# Machine-learning estimates for possibly hypothetical materials (not simulated directly)

ML-r2SCAN+rVV10 with HSE06 band edges run on tetragonal GeO2(100)/cubic BaTe(100) heterojunction finished: electron barrier from BaTe into GeO2 = -1.44 eV
ML-r2SCAN+rVV10 with HSE06 band edges run on orthorhombic InI(111)/tetragonal Ga2AsP(100) [zincblende (110)] heterojunction finished: electron barrier from Ga2AsP into InI = -0.34 eV
ML-r2SCAN+rVV10 with HSE06 band edges run on tetragonal BiOF(001)/cubic GaAs(100) heterojunction, fit 2 finished: electron barrier from GaAs into BiOF = -0.72 eV
ML-r2SCAN+rVV10 with HSE06 band edges run on rhombohedral ZnPdF6(01-12)/cubic Mg2Si(110) heterojunction, fit 3 finished: electron barrier from Mg2Si into ZnPdF6 = 0.23 eV